According to ML-DFT-r2SCAN, V2NbNd2Rb3O10 in I-4m2 has a maximum longitudinal phonon frequency at the Gamma point of 777 cm-1.
According to ML-r²SCAN+rVV10, MnBi2Se4 in C2/m has a maximum longitudinal phonon frequency at the Gamma point of 210 cm-1.
At the ML-r²SCAN+rVV10 level, Y2PoS2 in Immm shows a maximum longitudinal phonon frequency at the Gamma point of 351 cm-1.
According to ML-DFT-r2SCAN, BiTeO4 in C2 has a maximum longitudinal phonon frequency at the Gamma point of 753 cm-1.
At the ML-DFT-r2SCAN level, LiLu3S6 in P-1 shows a maximum longitudinal phonon frequency at the Gamma point of 400 cm-1.
At the ML-DFT-r2SCAN level, CuLuS2 in P3m1 shows a maximum longitudinal phonon frequency at the Gamma point of 351 cm-1.
At the ML-DFT-r2SCAN level, SrB2O4 in P2_12_12_1 shows a maximum longitudinal phonon frequency at the Gamma point of 1513 cm-1.
At the ML-DFT-r2SCAN level, ZnCa3Cl4F4 in Pca2_1 shows a maximum longitudinal phonon frequency at the Gamma point of 450 cm-1.